Estimates, from a fitted model

Columns: ML-estimated modulus of rigidity [GPa]; ML-estimated melting temperature [K]; ML-estimated bulk modulus [GPa]; ML-estimated elastic modulus [GPa]
GeRu2 | 84, 1721, 236, 232
Si0.46Ge0.54 | 60, 1338, 85, 141
Mg1.94Sr0.06Si0.44Sn0.55Bi0.01 | 38.3, 1168, 47.0, 86
LuZnMo2O8 | 34.5, 1450, 102, 93
Fe3S0.9Se0.1 | 46.2, 1241, 135, 129
Ni4Ga10.31Ti1.69 (Im-3) | 63, 1174, 120, 166
BaLiInO3 | 46.6, 1665, 93, 117
YIr4 | 87, 2370, 240, 239
CdBi | 13.2, 454, 34.9, 35.5
Hf3GeC2 | 125, 2913, 201, 304
Y4Cd6Si3Ge3 | 45.1, 1363, 77, 113
MgGeS3 | 26.6, 1113, 48.0, 69
Ti2Si (Pbcn, orthorhombic) | 97, 2323, 139, 245
Y4Ru3O12 | 80, 2016, 190, 211
Mn0.98Mg0.002Cd0.008Ca0.01CO3 | 47.3, 1313, 111, 115
FeCuAu4 | 37.5, 1114, 152, 108